According to an ML model of a learned potential, amorphous Ge43Ga14Te43 has a mass density (ρ) of 5.20 g/cm³.
According to an ML model of a learned potential, Si<sub>0.83</sub>Y<sub>0.17</sub>O<sub>1.02</sub>N<sub>0.6</sub> glass has a mass density (ρ) of 3.11 g/cm³.
According to an ML model of a learned potential, As<sub>38</sub>Ga<sub>23</sub>Te<sub>21</sub>Sb<sub>11</sub>Se<sub>7</sub> glass has a mass density (ρ) of 5.16 g/cm³.
According to an ML model of a learned potential, Si<sub>0.67</sub>La<sub>0.33</sub>ON<sub>0.56</sub> glass has a mass density (ρ) of 4.16 g/cm³.
According to an ML model of a learned potential, Te<sub>45</sub>As<sub>38</sub>Sb<sub>17</sub> glass has a mass density (ρ) of 5.58 g/cm³.
At the ML model of a learned potential level, amorphous Se22Sb11Te67 shows a mass density (ρ) of 5.66 g/cm³.
According to an ML model of a learned potential, Al<sub>2</sub>O<sub>3</sub>-SiO<sub>2</sub>-Y<sub>2</sub>O<sub>3</sub> glass (molar ratio 57.1:31.9:10.9) has a mass density (ρ) of 3.13 g/cm³.
At the ML model of a learned potential level, amorphous Ge27Si8Te65 shows a mass density (ρ) of 5.04 g/cm³.
At the ML model of a learned potential level, Se<sub>57</sub>Te<sub>22</sub>Sb<sub>21</sub> glass shows a mass density (ρ) of 5.19 g/cm³.
According to an ML model of a learned potential, Se<sub>81</sub>As<sub>14</sub>Sb<sub>5</sub> glass has a mass density (ρ) of 4.31 g/cm³.
According to an ML model of a learned potential, Al<sub>2</sub>O<sub>3</sub>/TiO<sub>2</sub>-doped SiO<sub>2</sub> glass (7 mol% Al<sub>2</sub>O<sub>3</sub> and 3.2 mol% TiO<sub>2</sub>) has a mass density (ρ) of 2.21 g/cm³.
According to an ML model of a learned potential, amorphous As30Ge12Se51Te7 has a mass density (ρ) of 4.28 g/cm³.
According to an ML model of a learned potential, amorphous Ge18Sb16Te20Se46 has a mass density (ρ) of 4.81 g/cm³.
At the ML model of a learned potential level, La<sub>0.67</sub>Si<sub>0.33</sub>O<sub>0.96</sub>N<sub>0.47</sub> glass shows a mass density (ρ) of 5.39 g/cm³.
According to an ML model of a learned potential, Se<sub>50</sub>Ge<sub>32</sub>Te<sub>18</sub> glass has a mass density (ρ) of 4.38 g/cm³.
According to an ML model of a learned potential, Ge<sub>0.72</sub>La<sub>0.28</sub>O<sub>1.4</sub>N<sub>0.31</sub> glass has a mass density (ρ) of 4.68 g/cm³.
According to an ML model of a learned potential, amorphous As22Ga11Ge7Se44Sb16 has a mass density (ρ) of 4.88 g/cm³.
According to an ML model of a learned potential, amorphous As42Y22Sc19Al17 oxynitride with 39% N has a mass density (ρ) of 4.37 g/cm³.
According to an ML model of a learned potential, SiO<sub>2</sub>-Ta<sub>2</sub>O<sub>5</sub>-La<sub>2</sub>O<sub>3</sub> glass (molar ratio 63.9:29.9:6.1) has a mass density (ρ) of 4.76 g/cm³.
At the ML model of a learned potential level, S<sub>58</sub>Ge<sub>16</sub>Zn<sub>15</sub>Te<sub>11</sub> glass shows a mass density (ρ) of 3.20 g/cm³.
At the ML model of a learned potential level, amorphous Ge15Sb3Te63Se19 shows a mass density (ρ) of 5.20 g/cm³.
At the ML model of a learned potential level, amorphous As oxynitride with 20% N shows a mass density (ρ) of 3.91 g/cm³.
At the ML model of a learned potential level, amorphous As82Al18 oxynitride with 10% N shows a mass density (ρ) of 3.60 g/cm³.
According to an ML model of a learned potential, amorphous Al68Mg21Ti11 oxynitride with 11% N has a mass density (ρ) of 3.03 g/cm³.
According to an ML model of a learned potential, Se<sub>46</sub>Te<sub>28</sub>Ga<sub>16</sub>Ge<sub>10</sub> glass has a mass density (ρ) of 4.80 g/cm³.
At the ML model of a learned potential level, S<sub>75</sub>As<sub>15</sub>Te<sub>10</sub> glass shows a mass density (ρ) of 2.84 g/cm³.
At the ML model of a learned potential level, amorphous As94Al6 oxide shows a mass density (ρ) of 3.47 g/cm³.
At the ML model of a learned potential level, SiO<sub>2</sub>-Sc<sub>2</sub>O<sub>3</sub> glass (molar ratio 84.4:15.6) shows a mass density (ρ) of 2.51 g/cm³.
According to an ML model of a learned potential, S<sub>76</sub>Ge<sub>16</sub>As<sub>8</sub> glass has a mass density (ρ) of 2.38 g/cm³.
At the ML model of a learned potential level, amorphous Si79Mg18Sc3 oxide shows a mass density (ρ) of 2.32 g/cm³.
According to an ML model of a learned potential, Ge<sub>0.83</sub>La<sub>0.17</sub>O<sub>1.42</sub>N<sub>0.33</sub> glass has a mass density (ρ) of 4.33 g/cm³.
According to an ML model of a learned potential, Al<sub>2</sub>O<sub>3</sub>-Ta<sub>2</sub>O<sub>5</sub>-SiO<sub>2</sub> glass (molar ratio 64.6:12.4:23) has a mass density (ρ) of 3.75 g/cm³.